Estimates from a network trained on simulations for real and hypothetical materials

- lithium holmium fluoride (LiHoF₆) (P1̄, no. 2): ML-r²SCAN+U and HSE06 band center of the strongest IR absorption 380 cm^-1
- strontium gallium fluoride (SrGaF₅) (P2₁2₁2₁, no. 19): ML-r²SCAN band center of the strongest IR absorption 459 cm^-1
- MgGeN₂ (Cmce, no. 64): ML-r²SCAN band center of the strongest IR absorption 619 cm^-1
- LaSCl (P2₁/c, no. 14): ML-r²SCAN band center of the strongest IR absorption 197 cm^-1